Estimates, from a fitted model

For each compound: ML-estimated band gap [eV]; ML-estimated mean atomic volume [Å³]; ML-estimated bulk modulus [gigapascals]; ML-estimated thermal conductivity κ [W m⁻¹ K⁻¹]
CsO₁₂S₂Ta₃ (P3̄m1, No. 164): 3.9 15.26 56 2.29
Ag2CdBr4: 3.1 28.4 19.3 0.371
EuH₁₂I₃O₆: 2.6 14.17 17.0 1.58
SrCdSiSe₄ (Ama2, No. 40): 2.9 27.0 38.5 0.77
P-3m1 Li3SmSb1.6Bi0.4: 0.38 22.0 43.3 1.73
NaMgGa₃Se₆: 2.8 24.7 33.3 1.27
Na2Bi2SiO6: 3.4 14.40 56 1.33
FeCoO₃: 1.5 9.50 223 11.1
HfCdSi2O7: 5.9 12.14 160 4.31
LiBr₀.₉₄Cl₀.₀₆O₃: 5.7 13.49 29.8 1.37
Bi₂₄.₃Tm₀.₇FeO₃₉: 2.7 16.16 64 1.16
Y₂BaZnSe₅: 2.1 26.0 54 0.93
Sr₃Sb₄O₉: 3.1 17.99 39.8 1.96
Pb₀.₆Ge₀.₂Se₀.₈P₀.₄: 1.0 26.1 34.4 0.59
Bi₂₅YO₃₉: 3.0 16.42 62 1.09
HGe2N3: 3.9 11.26 104 21.8
Ag₃TeBr: 0.79 24.2 43.3 0.274
RbTb2Cu0.3Ag0.7Se4: 1.6 26.9 47.0 0.99
GaSiAgS₄ (I4̄, No. 82): 3.4 21.4 44.7 0.91
BaK₃MnN₃: 0.8 21.7 33.7 1.75
MnBAsO: 1.3 13.38 85 11.2
FeRh2S4: 0.63 17.10 102 4.84
Sn0.9Ge0.1O: 1.8 18.49 36.3 2.39
Cd₀.₉₆Mg₀.₀₄Sc₂Se₄ (Fd3̄m, No. 227): 1.7 25.0 69 2.32